- TiMoY intermetallic in Cmcm, no. 63, (151) slab: ML-r²SCAN+rVV10 vacuum work function 3.34 eV